Surrogate-model predictions

Task: estimate the ML-r2SCAN+rVV10 result for the tetragonal TiAl3(001)/rhombohedral Ba3Nb2O8(01-12) interface (remark: this method failed a lab check: work of separation).
Answer: work of separation 1.2 J/m²

Task: estimate the ML-r2SCAN+rVV10 result for the cubic Cu3Au(100)/rhombohedral Sr3P2O8(01-12) interface (remark: this method failed a lab check: work of separation).
Answer: work of separation 0.8 J/m²